Rough figures, taken from calculations and perturbed at random

With approximate r²SCAN, we obtain for W migration by the interstitial mechanism in HfO2 in Pca21 (polar orthorhombic, charge +2) a migration energy along [1 0 0] of 2.37 eV.